Properties predicted by machine learning for real and hypothetical materials (not calculations)

| formula | symmetry | functional | remark | result |
|---|---|---|---|---|
| Pd5AuIn3 | P63/mcm | ML-DFT (r2SCAN) | - | ΔEf -0.49 eV/atom |
| Ba2Si2Bi2S9 | P21/c | ML-r²SCAN+rVV10 | - | hole effective mass mp* 2.25 m_0 |
| SrCa2P6N12 | Cc | ML-hybrid DFT (HSE06) | - | optical permittivity ε_opt 3.95 |
| PrMg2(110) (Fd-3m)/AlN(11-20) (P63mc), fit 2 | - | ML-r²SCAN+rVV10 with HSE06 band edges | this method failed a lab check; 4f levels left out | barrier height ΦBn 2.50 eV |
| Y2FeS4 | Fd-3m | ML-DFT (r2SCAN) | - | CBM effective mass 1.30 m_0 |
| LaCu3Al2 | P4/mmm | ML-DFT (r2SCAN) | - | predicted electronic band gap 0.00 eV |
| Ge2Si | C2/m | ML-DFT (r2SCAN) | - | direction-averaged phonon thermal conductivity of the isotopically pure crystal at room temperature from the Boltzmann transport equation with r2SCAN 47 W m-1 K-1 |
| Mg2Cu3Zn | P63/mmc | ML-r²SCAN, quasi-harmonic to first order | - | αV/3 at room temperature (r2SCAN) 16.6 ×10⁻⁶ K⁻¹ |